Properties predicted by machine learning for real and hypothetical materials (not simulated directly)

crystal, symmetry, functional, stiffness coefficient c12 [GPa]
tetragonal BaFeGe, "P4/mmm, No. 123", ML-r²SCAN, 16
tetragonal Au5Cu2LuSr, "P4/mmm, No. 123", ML-r²SCAN, 89
tetragonal Ni9Si2Sr, "I41/amd, No. 141", ML-r²SCAN, 118
triclinic Li12NaO14Os3Rh, "P-1, No. 2", ML-r²SCAN, 74
triclinic BaC30Li24N4O8, "P-1, No. 2", ML-r2SCAN+rVV10, 39
tetragonal InMn2Na4S9Sn2, "I-42m, No. 121", ML-r2SCAN+rVV10, 26
rhombohedral In2PSb, "R3m, No. 160", ML-r2SCAN+rVV10, 38
hexagonal GeN3Ni4, "P63/mmc, No. 194", ML-r²SCAN, 149
trigonal AuB, "P-3m1, No. 164", ML-r²SCAN, 90
tetragonal As4CdNiSn2, "I-4, No. 82", ML-r2SCAN+rVV10, 53
hexagonal Au2NiY2, "P63/mmc, No. 194", ML-r2SCAN+rVV10, 98
rhombohedral AsGaInSb, "R3m, No. 160", ML-r2SCAN+rVV10, 38